compound & space group & system & functional & remark & result \\
\hline
Mg$_2$Al$_2$Se$_5$ & P$\bar{3}$m1 & substitutional S impurity at the Se site, at the chemical potential limit most favorable to the defect & ML-r2SCAN+rVV10 with HSE06 band edges & further charges may be stable & formation energy (E$_F$ = E$_g$/2) 0.04 eV \\
Ba$_3$SrTi$_4$O$_{12}$ & I4mm & substitutional F impurity at the O site & an ML model of the study of a defect (r2SCAN, against HSE06's band edges) & further charges may be stable & E$_f$(defect) at E$_F$ = (E$_V$ + E$_C$)/2 for the most favorable chemical potentials -1.58 eV \\
Y$_3$Au$_3$Bi$_4$ & I$\bar{4}$3d & substitutional Sn impurity at the Bi site, at the chemical potential limit most favorable to the defect & ML-r2SCAN with HSE06 band edges & further charges may be stable & formation energy (E$_F$ = E$_g$/2) 0.25 eV \\
ordered GaAs$_{0.75}$P$_{0.25}$ & Pmm2 & interstitial Ar atom & an ML model of the study of a defect (r2SCAN+rVV10, against HSE06's band edges) & further charges may be stable & E$_f$(defect) at E$_F$ = (E$_V$ + E$_C$)/2 for the most favorable chemical potentials 4.70 eV \\
BiSbTe$_3$ & P2/m & substitutional C impurity at the Bi site, at the chemical potential limit most favorable to the defect & ML-r2SCAN+rVV10 with HSE06 band edges & further charges may be stable & formation energy (E$_F$ = E$_g$/2) 3.10 eV \\
wurtzite-stannite Cu$_2$HgSiSe$_4$ & - & substitutional Li impurity at the Hg site, at the chemical potential limit most favorable to the defect & ML-r2SCAN with HSE06 band edges & further charges may be stable & formation energy (E$_F$ = E$_g$/2) 0.10 eV \\
β-NaFeO2-type LiInSe$_2$ & - & substitutional N impurity at the Se site, at the chemical potential limit most favorable to the defect & ML-r2SCAN+rVV10 with HSE06 band edges & further charges may be stable & formation energy (E$_F$ = E$_g$/2) 2.59 eV \\
InGeTe$_3$ & R$\bar{3}$ & interstitial H atom, at the chemical potential limit most favorable to the defect & ML-r2SCAN+rVV10 with HSE06 band edges & further charges may be stable & formation energy (E$_F$ = E$_g$/2) 1.40 eV \\